Machine-learning estimates, not calculations

According to ML-HSE06, the first-neighbour pair formed by the B_Si substitutional defect and C at a site normally held by N in beta-Si3N4 has a binding energy of the complex formed via B_Si(-1) + C_N(0) → B_Si–C_N(-1) of 0.25 eV.